Task: estimate the ML-r²SCAN+rVV10 result for gallium phosphide (110) deposited on bismuth dioxide (11$\bar{1}$) (remark: this method failed a lab check).
Answer: ideal work of separation 1.73 J/m²

Q: What does ML-r²SCAN+rVV10 give for LaNi$_2$ (100) deposited on silicon triboride (110) (remark: this method failed a lab check)?
A: The ideal work of separation is 3.29 J/m².